Calculated results with some random noise added

The S_O substitutional defect directly beside interstitial O in monoclinic HfO2 [P21/c] was studied in approximate HSE06 (remark: S_O–O_i(+6) has rearranged away from the named sites; S_O–O_i(+6) may not be converged; the host may rearrange around S_O(+6); S_O(+6) may not be converged), where its reaction energy gain for S_O(+6) + O_i(0) → S_O–O_i(+6) equals 3.08 eV.